h-BN monolayer/CoSi2(111) interface by ML-r²SCAN+rVV10 → unrelaxed W_sep 0.29 J/m^2
monolayer PtSe2 on NiAl(110) by ML-r²SCAN+rVV10 → unrelaxed W_sep 1.09 J/m^2
GaSe monolayer/Cu3Au(111) interface by ML-r²SCAN+rVV10 → unrelaxed W_sep 0.56 J/m^2
MoSe2 monolayer/1T-TaS2 interface by ML-r²SCAN+rVV10 → unrelaxed W_sep 0.34 J/m^2
monolayer α-In2Se3 (octahedral In down) on Au(100) by ML-r²SCAN+rVV10 → unrelaxed W_sep 0.85 J/m^2
PdSe2 monolayer/NiSi2(111) interface by ML-r²SCAN+rVV10 → unrelaxed W_sep 1.84 J/m^2
WS2 monolayer/TiS2 interface by ML-r²SCAN+rVV10 → unrelaxed W_sep 0.28 J/m^2
monolayer PtTe2 on TiSe2 by ML-r²SCAN+rVV10 → unrelaxed W_sep 0.30 J/m^2
monolayer ZrSe2 on Fe(110) by ML-r²SCAN+rVV10 → unrelaxed W_sep 1.62 J/m^2
ZrSe2 monolayer/Rh(100) interface by ML-r²SCAN+rVV10 → unrelaxed W_sep 1.70 J/m^2
BiOBr monolayer/Ir(111) interface by ML-r²SCAN+rVV10 → unrelaxed W_sep 0.44 J/m^2
PtTe2 monolayer/Y(0001) interface by ML-r²SCAN+rVV10 → unrelaxed W_sep 2.14 J/m^2